Surrogate-model predictions

HfZrO4 (Pc), Mn substituting for Zr with the As-on-Zr substitution as its nearest neighbour, an ordered alloy by surrogate HSE06 (remark: shallow levels aren't counted) => -4/-6 level below the conduction band minimum 0.43 eV
SiC, substitutional Zn on the Si sublattice diffusing with a Si vacancy carrying total charge -1, 4H by ML-estimated r2SCAN => migration barrier 3.67 eV
orthorhombic Si2N2O, Ga_O-Ga_Si complex by surrogate HSE06 => binding energy (positive if they attract) (Ga_O(-3) + Ga_Si(-1) → Ga_O–Ga_Si(-4)) -1.59 eV
crystalline InGaZnO4, with Ga and Zn ordered in rows, Mg_Zn-Mn_Ga complex by surrogate HSE06 => binding energy associated with Mg_Zn(0) + Mn_Ga(+1) → Mg_Zn–Mn_Ga(+1) 0.05 eV
monoclinic ZrO2 (P21/c), C_Zr substitutional defect as a nearest neighbour of one H atom in an interstitial position by ML-HSE06 (remark: shallow levels aren't counted) => +3/+2 level relative to the VBM 0.35 eV
LaAlO3, +1 state of Pt atom at an interstitial site, rhombohedral by ML-estimated r2SCAN => diffusion barrier 1.87 eV
bixbyite In2O3, nearest-neighbor pair of a Cu_i interstitial and S in place of one O atom by estimated HSE06 => complex binding energy with E_F at the host's own trapped hole's level -3.54 eV
hexagonal La2O3, Hf_La-Hf_La pair by estimated HSE06 => binding energy of the complex formed via Hf_La(-1) + Hf_La(+1) → Hf_La–Hf_La(0) 0.5 eV